A fitted model's guesses (not simulated directly).

amorphous Ga17Ge5Sb3Se75 by ML-r2SCAN+D3 (remark: a learned potential made the glass) -> predicted energy gap excluding band tails 1.3 eV
50HfO2·29MgO·21TiO2 glass by ML-r2SCAN+rVV10 (remark: a learned potential made the glass) -> density 7.0 g/cc
Cmcm SnSe(010) on top of P6_3/m Si3N4(10-10), lattice match 2 by ML-r2SCAN+rVV10 (remark: this method failed a lab check) -> interface separation energy 1.4 J m⁻²
53.8La2O3·46.2SiO2 glass by ML-r2SCAN+rVV10 (remark: a learned potential made the glass) -> density 5.4 g/cc
Au(001)–Sr-terminated SrHfO3(101) (orthorhombic perovskite type) interface by ML-r2SCAN+rVV10 with HSE06 band edges -> barrier height Φ_Bn 3.3 eV
La0.5Bi0.5Ga0.75In0.25O3/LaGaO3 interface on LaAl0.75Sc0.25O3(001) by an ML model of a dielectric-dependent hybrid + spin-orbit coupling (remark: this method failed a lab check) -> hole barrier from La0.5Bi0.5Ga0.75In0.25O3 into LaGaO3 0.9 eV
KRa3Sr9TcF30 (space group P1) by ML-DFT-r2SCAN -> shear modulus 28 GPa
GeSeS (space group P42/nmc) by ML-r2SCAN+rVV10 -> hole eff. mass 1.1 m_e
ordered CaZr0.5Ti0.5GeO5 (space group No. 2), Ca(Ge), growth conditions most conducive to defect formation by ML-r2SCAN with HSE06 band edges (remark: further charges may be stable) -> defect formation energy at mid-gap 3.2 eV
HfNiZn (space group No. 62), (210) slab by ML-DFT-PBEsol -> E_vac − E_F 4.2 eV
40.3In2O3·45SnO2·14.7Ga2O3 glass by ML-DFT-r2SCAN (remark: a learned potential made the glass) -> DC dielectric constant 15
InGaSe2 (space group F-43m) by ML-r2SCAN and r2SCAN+rVV10 -> static dielectric constant κ 12
SrSn0.25Ti0.75O3/La0.5Y0.5AlO3 on LaAlO3(001) by an ML model of a dielectric-dependent hybrid + spin-orbit coupling (remark: this method failed a lab check) -> electron barrier from SrSn0.25Ti0.75O3 into La0.5Y0.5AlO3 2.7 eV
AgZn2AlS4 (space group I-42m), Co on S's site by ML-DFT-HSE06 (remark: further charges may be stable) -> acceptor ionization energy (0/1−) 2.2 eV
Cr(110)–Zr-terminated Zr2SnC(0001) (211 MAX type) interface by ML-r2SCAN+rVV10 (remark: this method failed a lab check) -> work of interfacial separation per unit area 4.1 J m⁻²
I in Ag at 600 K by ML-DFT-r2SCAN -> ΔG_seg (bulk → GB) -0.6 eV